Estimates from a network trained on simulations for materials that may not exist (not simulated directly).

Calculations on a film of tetragonal Sr2TiO4(001) on orthorhombic Pd2B(101) with ML-r²SCAN+rVV10 (remark: this method failed a lab check) yield an ideal work of separation (W_sep) of 1.14 J m-2. With ML-r²SCAN with HSE06 band edges, we obtain for a dysprosium dopant on a magnesium site in MgSO4 (magnesium sulphate) in Cmcm (remark: further charges may be stable; 4f levels left out) a charge-state transition level (0/+1) referenced to the VBM of 5.29 eV. Calculations on an oxygen monovacancy in Zn2V2O7 (zinc pyrovanadate) in P-1 with ML-DD-RSH-CAM (remark: further charges may be stable) yield a charge-state transition level (0/+1) referenced to the VBM of 4.19 eV. Calculations on rhombohedral AgScO2(0001) on hexagonal CuScO2(10-10) with ML-r²SCAN+rVV10 with HSE06 band edges yield a barrier height for holes going from AgScO2 to CuScO2 of 1.46 eV. Calculations on WNbSn2Sb2 in P4mm with ML-r²SCAN yield an unscreened plasma frequency of 2.66 eV. Calculations on InGaAs (In content 75%)/AlAs on a (001) InP substrate with ML-HSE06+SOC (remark: this method failed a lab check) yield a barrier height for holes going from In0.75Ga0.25As to AlAs of 0.46 eV. Calculations on a film of rhombohedral RbErO2(0001) on loellingite FeAs2(001), coincidence cell 3 with ML-r²SCAN+rVV10 (remark: this method failed a lab check) yield an ideal work of separation (W_sep) of 0.42 J m-2. Calculations on K3YH6 in C2/c with ML-r²SCAN+rVV10 yield a predicted bandgap energy of 3.46 eV. With ML-r²SCAN, we obtain for Ba4LaPbF13 in P2_1 a m_e* of 5.5 m₀. Calculations on a-Ta18.5Hf11.8O69.7 with ML-r²SCAN with HSE06's shift (remark: a learned potential made the glass; this method failed a lab check) yield a predicted Tauc band gap of 4.77 eV. With ML-r²SCAN, we obtain for Hf3Zr3AlBi2 in P-62m a predicted bandgap energy of 0.00 eV. With ML-r²SCAN, we obtain for Ti2AgC in P6_3/mmc a bulk modulus B of 139 GPa. Calculations on Sc3Ta6C3Se4N8 in Pm-3m with ML-HSE yield a predicted bandgap energy of 0.00 eV. With ML-r²SCAN, we obtain for the (0001) Hf3N2 surface in P-3m1 a work function φ of 4.65 eV. With ML-r²SCAN, we obtain for La2CSr2 in I4/mmm a bulk modulus B of 21.9 GPa. Calculations on β-Al0.75Ga1.25O3/β-Al0.25In0.5Ga1.25O3 on β-Al0.25In0.25Ga1.5O3(010) with an ML model of a dielectric-dependent hybrid+SOC (remark: this method failed a lab check) yield a barrier height for electrons going from β-Al0.75Ga1.25O3 to β-Al0.25In0.5Ga1.25O3 of -0.99 eV.